Approximate values from a learned model.

compound; method; remark; E_F − E_v at the interface [eV]
Ti2Cu3/beryllium telluride (110) Schottky junction; ML-r2SCAN with HSE06 band edges; this method failed a lab check; 0.94